These calculated values have been blurred a little, so none is exact.

With approximate r2SCAN, the metastable (+5/+6) level relative to the valence band maximum for a C-on-O substitution paired with a Zr-on-Hf substitution in monoclinic HfO2 (remark: C_O–Zr_Hf(+6) has rearranged away from the named sites; C_O–Zr_Hf(+6) may not be converged) is 1.2 eV.
The predicted segregation energy E_seg from the Al0.25Ga0.75N interior for interstitial Cl at the Al0.25Ga0.75N/GaN(0001) interface (2.85×10¹⁴ atoms/cm²) (remark: a nearly equal site gives another shift), using approximate HSE06, is -0.08 eV.
The approximate LDA (VASP, on a learned potential's structure, mesh ang: 32) functional places the GB segregation energy E_seg per defect for a Σ5(310) grain boundary in Mo with C for its tight atom at about -2.8 eV.
Applied to Cu3TaS4(110) [P-43m] grown on LaFeO3(100) [Pnma], approximate r2SCAN+rVV10 gives the work of separation W_sep as about 1.59 J/m2.
For Co interstitial migration in zircon-type HfSiO4 (I4_1/amd, q=+1, unpaired electrons: 2) (remark: By the program's test, r2SCAN's top is a crossing of two electronic states, and not a smooth saddle), the approximate r2SCAN migration energy along [0 0 1] is about 0.4 eV.
We consider Fe in place of Ga or In at the interface of In0.25Ga0.75As on GaAs(001) (1.56×10¹⁴ per cm²), for which the approximate r2SCAN energy relative to the main interface site (Ga site, third atomic layer of GaAs) is about 0.05 eV.
Approximate r2SCAN minimum computed energy of the pair at 4.45 Å relative to the pair at its shortest separation (total charge 0) for a F-on-O substitution paired with a Sc-on-Hf substitution in ordered Hf0.5Zr0.5O2 (Pc, atomically ordered alloy): about 0.38 eV.
With the approximate r2SCAN functional, the segregation energy E_seg from the In0.5Ga0.5P interior for the N-on-As or N-on-P substitutional defect at the interface of In0.5Ga0.5P on (001) GaAs (1.56×10¹⁴ atoms/cm²) works out to -0.02 eV.
Using approximate HSE06 with spin–orbit coupling, we find that the conduction band offset E_c(GaN) − E_c(In0.125Al0.5625Ga0.3125N) for In0.125Al0.5625Ga0.3125N/GaN on GaN(0001) is about -0.25 eV.
The entry for a Be-on-Si substitution paired with an interstitial F atom in 4H-SiC (P6_3mc) (remark: Be_Si–F_i can rearrange into a lower defect) records the approximate HSE06 binding energy of the complex (neutral pair from neutral constituents, energy cost of separating the pair) as about 4.14 eV.
The approximate HSE06 with spin–orbit coupling result for the valence band offset E_v(Ge) − E_v(GaAs0.0625P0.75Sb0.1875) of the Ge–GaAs0.0625P0.75Sb0.1875 heterointerface (substrate: GaAs(110)) is 0.67 eV.
We consider a S-on-O substitution paired with a Si-on-Zn substitution in B4 ZnO, for which the approximate PBE0 binding energy of the complex ((S_O–Si_Zn)⁺² formed from S_O⁰ + Si_Zn⁺², energy cost of separating the pair) is about -0.90 eV.
Note that the approximate r2SCAN+rVV10 work of separation W_sep for BaTiO3(110) [P4mm] grown on ZnF2(100) [P4_2/mnm] is 0.89 J/m2.
Estimated conduction band offset E_c(Bi2TeO6) − E_c(AlP) for Bi2TeO6(010) [Cmce]/AlP(100) [F-43m] (approximate r2SCAN+rVV10 with HSE06 band edges): about -1.68 eV.
